Estimates, from a fitted model

The ML-estimated static dielectric constant of Ba3YTa3O12 is generally given as 38.5.

The ML-estimated ε_0 of PbMn0.17Si0.83O3, for what it's worth, is 10.

Working with ZrPdO3? Remember its ML-estimated static dielectric constant is 27.1.